# Surrogate-model predictions for possibly hypothetical materials

an ML model of the study of adsorption in HSE06+D4 (starting from r2SCAN's structures) predicts that a (110)-oriented surface of HfZr3TiPt3O16 (space group I4mm) has an energy of adsorption of OH from the D4-corrected HSE06 hybrid functional of 0.2 eV.
ML-HSE06 with spin-orbit coupling where it matters, over all directions gives ThTaN3 (space group R3) (carriers: electrons) an effective mass of electrons of 0.8 m0.